Machine-learning estimates, not calculations

- KMgH3(110) grown on VFeSb(110): estimated r2SCAN+rVV10 work of separation per unit area 2.01 J m⁻²